{"formula": "amorphous Ge33Sb19Se29Te19", "xc": "ML-r2SCAN with HSE06's shift", "remark": "a learned potential made the glass; this method failed a lab check", "predicted band gap energy by the Tauc method [eV]": 0.6}
{"formula": "AuI(001) [P4_2/ncm] on top of Te2O5(001) [P2_1]", "xc": "ML-r2SCAN+rVV10 with HSE06 band edges", "Ev(AuI) - Ev(Te2O5) [eV]": 2.8}
{"formula": "GaAs/In0.125Al0.125Ga0.75As0.8125P0.1875 interface (substrate: Al0.375Ga0.625As(001))", "xc": "ML-HSE06 + spin-orbit coupling", "remark": "this method failed a lab check", "Ec(In0.125Al0.125Ga0.75As0.8125P0.1875) - Ec(GaAs) [eV]": 0.1}
{"formula": "WPb/a-ZrO2", "xc": "ML-DFT (r2SCAN)", "remark": "a learned potential made the glass", "unrelaxed interfacial separation energy per unit area [J/m^2]": 0.3}
{"formula": "Rb2OsI4BrCl", "sg": "P-1", "xc": "ML-hybrid DFT (HSE06)", "predicted band gap [eV]": 1.2}
{"formula": "C28H30O2U2", "sg": "P2/m", "xc": "ML-r2SCAN+rVV10", "effective mass of a hole (m*h) [m0]": 18}
{"formula": "BeB2O4", "sg": "Cc", "xc": "ML-DFT (r2SCAN)", "effective mass of a hole (m*h) [m0]": 2.9}
{"formula": "Mg3TeSe2", "sg": "Cc", "case": "V on Mg's site", "xc": "ML-r2SCAN+rVV10 with HSE06 band edges", "remark": "further charges may be stable", "transition level ε(0/+1) measured from the VBM [eV]": 1.5}
{"formula": "Mg2Au5Al", "sg": "Pbam", "case": "Al and Mg on each other's sites, charge: 0", "xc": "ML-DFT (r2SCAN)", "antisite pair formation energy (nearby sites) [eV]": 0.2}
{"formula": "amorphous Ni80La10W10", "xc": "ML-DFT (r2SCAN)", "remark": "a learned potential made the glass", "energy of formation ΔEf [eV per atom]": 0.0}
{"formula": "crystalline TiPtC2 on amorphous ZrO2", "xc": "ML-DFT (r2SCAN)", "remark": "a learned potential made the glass; this method failed a lab check", "Φm,eff [eV]": 4.4}
{"formula": "two-layer HfTeS slab", "xc": "ML-r2SCAN+rVV10", "remark": "this method failed a lab check", "work of separation [J/m^2]": 0.28}
{"formula": "amorphous Bi3La79Se18", "xc": "ML-r2SCAN+rVV10", "remark": "a learned potential made the glass", "elastic modulus [GPa]": 34}
{"formula": "Al2Cu3InTe6", "sg": "P4_2/mbc", "xc": "ML-DFT (r2SCAN)", "predicted band gap [eV]": 0.8}
{"formula": "FO3PSn", "sg": "P2_1/c", "case": "Sr substitutional on Sn", "xc": "ML-hybrid DFT (HSE06)", "remark": "further charges may be stable", "transition level ε(−1/0) measured from the VBM [eV]": 3.8}
{"formula": "Cd3MgSe4", "sg": "P-43m", "case": "Fe substitutional on Mg", "xc": "ML-r2SCAN+rVV10 with HSE06 band edges", "remark": "further charges may be stable", "transition level ε(−1/0) measured from the VBM [eV]": 2.5}